Estimates for ideal, clean interfaces

cubic AcH2(110) on top of cubic GaAs(110)
functional: ML-estimated r2SCAN+rVV10
remark: this method failed a lab check: work of separation
work of separation: 1.42 J/m²

trigonal CaMg2Bi2(0001) on top of rhombohedral KLaTe2(10-11)
functional: ML-estimated r2SCAN+rVV10
work of separation: 0.42 J/m²

cubic ScSb(100) on top of tetragonal Ba2CaWO6(110)
functional: ML-estimated r2SCAN+rVV10
remark: this method failed a lab check: work of separation
work of separation: 1.4 J/m²

hexagonal Pt2Si3(0001) on top of cubic LaTe(100)
functional: ML-estimated r2SCAN+rVV10
work of separation: 2.02 J/m²

rhombohedral CaPdF6(11-20) on top of cubic BeS(110)
functional: ML-estimated r2SCAN+rVV10
work of separation: 1 J/m²

zircon-type HfSiO4(100) on top of cubic ErAuSn(110)
functional: ML-estimated r2SCAN+rVV10
work of separation: 1.46 J/m²

P-31c Ti3O(10-11) on Pm-3m TmAu(110)
functional: ML-estimated r2SCAN+rVV10
work of separation: 2.84 J/m²

cubic GaAs(111)B on top of trigonal Nd2O2S(0001)
functional: ML-estimated r2SCAN+rVV10
work of separation: 1.01 J/m²

rhombohedral RbTbSe2(10-14) on top of cubic Na2Se(111)
functional: ML-estimated r2SCAN+rVV10
work of separation: 0.44 J/m²

Pm-3m NdZn(110) on Pca21 PtGeSe(010)
functional: ML-estimated r2SCAN+rVV10
remark: this method failed a lab check: work of separation
work of separation: 2.01 J/m²

fcc Au(111) on top of cubic LuMg(100)
functional: ML-estimated r2SCAN+rVV10
work of separation: 3.92 J/m²

R-3m TlErS2(0001) on Fm-3m LiF(100)
functional: ML-estimated r2SCAN+rVV10
work of separation: 0.17 J/m²

tetragonal WO3(001) on top of rhombohedral CaMgC2O6(10-14)
functional: ML-estimated r2SCAN+rVV10
work of separation: 0.32 J/m²

Ca(001) on HfO2(110) (polar orthorhombic hafnia structure)
functional: ML-estimated r2SCAN+rVV10
remark: this method failed a lab check: a work of adhesion's change between two substrates
work of separation: 1.55 J/m²

fergusonite GdNbO4(110) on top of orthorhombic TlI(001)
functional: ML-estimated r2SCAN+rVV10
work of separation: 0.53 J/m²

A15 Cr3Si(100) on top of orthorhombic AuSn4(010)
functional: ML-estimated r2SCAN+rVV10
work of separation: 2.52 J/m²

tetragonal TiAl3(112) on top of orthorhombic SiSe2(010)
functional: ML-estimated r2SCAN+rVV10
remark: this method failed a lab check: work of separation
work of separation: 0.58 J/m²

cubic FeNi3(100) on top of cubic SrTe(100)
functional: ML-estimated r2SCAN+rVV10
remark: this method failed a lab check: work of separation
work of separation: 1.27 J/m²

D0a TaNi3(010) on top of orthorhombic BiF3(010)
functional: ML-estimated r2SCAN+rVV10
remark: this method failed a lab check: work of separation
work of separation: 1.59 J/m²

WO3(001) with a Pb(111) overlayer
functional: ML-estimated r2SCAN+rVV10
remark: this method failed a lab check: a work of adhesion's change between two substrates
work of separation: 0.56 J/m²

Immm V3B4(001) on P63/mmc Cr2AlC(10-10)
functional: ML-estimated r2SCAN+rVV10
work of separation: 3.72 J/m²

monoclinic PbTi3O7(100) on top of rock-salt NdN(100)
functional: ML-estimated r2SCAN+rVV10
work of separation: 1.21 J/m²

rhombohedral Y6WO12(11-20) on top of hexagonal MoS2(0001)
functional: ML-estimated r2SCAN+rVV10
work of separation: 0.45 J/m²

hexagonal Zr(0001) on top of tetragonal Ti4O5(001)
functional: ML-estimated r2SCAN+rVV10
work of separation: 3.07 J/m²

monoclinic Ni3Sn4(100) on top of rock-salt MgO(100)
functional: ML-estimated r2SCAN+rVV10
remark: this method failed a lab check: work of separation
work of separation: 1.06 J/m²

tetragonal FePt(001) on top of cubic LaPd3(110)
functional: ML-estimated r2SCAN+rVV10
work of separation: 3.41 J/m²

cubic Ir(110) on top of C15 NdMg2(111)
functional: ML-estimated r2SCAN+rVV10
work of separation: 4.46 J/m²

rhombohedral HgIn(01-12) on top of fcc Al(110)
functional: ML-estimated r2SCAN+rVV10
work of separation: 1.2 J/m²

P6/mmm LaZn5(10-10) on P63/mmc Ti(10-10)
functional: ML-estimated r2SCAN+rVV10
work of separation: 3.29 J/m²

tetragonal RbAlF4(001) on top of ferroelectric orthorhombic ZrO2(100)
functional: ML-estimated r2SCAN+rVV10
work of separation: 0.15 J/m²

trigonal MgO2H2(0001) on top of palmierite-type Sr3V2O8(0001)
functional: ML-estimated r2SCAN+rVV10
work of separation: 0.97 J/m²

C15 NdMg2(111) on top of monoclinic Pt6Si5(001)
functional: ML-estimated r2SCAN+rVV10
work of separation: 3.49 J/m²